Machine-learning estimates, not calculations

A Co–Ga defect pair (Co_i–Ga_i) in wurtzite GaN was studied in ML-predicted HSE06 hybrid DFT (remark: shallow levels aren't counted), where its transition level above valence band (+4/+2) equals 1.4 eV.
Within ML-predicted HSE06 hybrid DFT, a Pd–C defect pair (Pd_Si–C_i) in diamond cubic Si (Fd-3m) (remark: shallow levels aren't counted) is found to have a transition level above valence band (+1/0) of 0.18 eV.
Within ML-estimated HSE06 hybrid DFT, interstitial Cu next to interstitial N in monoclinic HfO2 (P21/c) (remark: shallow levels aren't counted) is found to have a transition level above valence band (+5/+4) of 0.53 eV.
A Be–Hf defect pair (Be_La–Hf_La) in hexagonal La2O3 was studied in ML-predicted HSE06 hybrid DFT (remark: shallow levels aren't counted), where its transition level above valence band (0/-2) equals 4.89 eV.
C on Si's site next to Ca on Si's site in alpha-quartz SiO2 (P3221) was studied in ML-HSE06 hybrid DFT (remark: shallow levels aren't counted), where its transition level above valence band (-1/-2) equals 3.45 eV.